Machine-learning estimates, not calculations

When diffusion of the Cl$_\text{Si}$-V$_\text{Si}$ complex in C1 Si1 (P6$_3$mc, no. 186) (4H, q=-2) is calculated with ML-estimated DFT-r2SCAN, the migration barrier is 4.21 eV.
We ran ML-predicted DFT-HSE06 on Sc on Hf's site next to interstitial N in monoclinic HfO2 (P21/c) and found that its complex binding energy (Sc$_\text{Hf}^{1-}$ + N$_\text{i}^{3+}$ → (Sc$_\text{Hf}$-N$_\text{i}$)$^{2+}$, energy released on pairing) is 1.4 eV.
We ran ML-estimated DFT-HSE06 on a Li–Re defect pair (Li$_\text{Si}$–Re$_\text{Si}$) in low quartz (SiO$_2$) (remark: shallow levels aren't counted) and found that its (3-/2-) level's depth below the conduction band minimum is 0.83 eV.
When a Hf–Se defect pair (Hf$_\text{Ga}$–Se$_\text{As}$) in zinc-blende GaAs is calculated with ML-predicted DFT-HSE06 (remark: shallow levels aren't counted), the (0/2+) level's depth below the conduction band minimum is 0.24 eV.
We ran ML-estimated DFT-HSE06 on Ge on Al's site next to a vacancy of O in theta-Al2O3 (C2/m) and found that its complex binding energy (Fermi energy at the conduction band edge, energy released on pairing) is 1.57 eV.
We ran ML-predicted DFT-HSE06 on a Cl–F defect pair (Cl$_\text{i}$–F$_\text{i}$) in monoclinic ZrO$_2$ and found that its complex binding energy (neutral defects, energy released on pairing) is 1.85 eV.
When a P–Na defect pair (P$_\text{Si}$–Na$_\text{i}$) in diamond cubic Si (Fd$\bar{3}$m, no. 227) is calculated with ML-DFT-HSE06, the complex binding energy (neutral defects, energy released on pairing) is 0.07 eV.
We ran surrogate DFT-HSE06 on a Hf–Hf defect pair (Hf$_\text{Ga}$–Hf$_\text{Ga}$) in beta-Ga$_2$O$_3$ (C2/m, no. 12) and found that its complex binding energy (Fermi energy at the conduction band edge, energy released on pairing) is -0.32 eV.
We ran surrogate DFT-HSE06 on a B–Sc defect pair (B$_\text{C}$–Sc$_\text{C}$) in C (Fd$\bar{3}$m, no. 227) and found that its complex binding energy (B$_\text{C}^{1-}$ + Sc$_\text{C}^{0}$ → (B$_\text{C}$-Sc$_\text{C}$)$^{1-}$, energy released on pairing) is 0.18 eV.
When a F–Na defect pair (F$_\text{O}$–Na$_\text{Zr}$) in ordered Hf$_{0.5}$Zr$_{0.5}$O$_2$ (Pc, no. 7) (an ordered alloy) is calculated with estimated DFT-HSE06, the complex binding energy (F$_\text{O}^{1+}$ + Na$_\text{Zr}^{1-}$ → (F$_\text{O}$-Na$_\text{Zr}$)$^{0}$, energy released on pairing) is 0.88 eV.
When Zr migration by the vacancy mechanism in GaN (P63mc) (wurtzite, on Ga's site, paired with a vacancy of Ga, charge -2) is calculated with ML-DFT-r2SCAN, the migration barrier is 2.34 eV.
When Br migration by the interstitial mechanism in BN (F-43m) (zinc-blende, charge +1) is calculated with estimated DFT-HSE06, the migration barrier is 2.88 eV.